Approximate values from a learned model for possibly hypothetical materials

Zr<sub>3</sub>TaSi<sub>20</sub> (I4/mmm) by ML-r2SCAN+rVV10 → elastic tensor component C<sub>33</sub> 257 GPa